Rough figures, taken from calculations and perturbed at random

approximate HSE06 predicts that substitutional Ta on the Hf site neighboring substitutional Sr on the Hf site (TaHf–SrHf) in polar orthorhombic hafnium dioxide [Pca2_1] (remark: some electrons of Sr_Hf–Ta_Hf(-4) may be the host's own) has a transition level ε(−2/−4) measured from the VBM of 6 eV.
approximate HSE06 gives the Cu interstitial neighboring substitutional B on the Si site (Cu_i–B_Si) in low quartz (silicon(IV) oxide) a transition level ε(+1/0) measured from the VBM of 2.02 eV.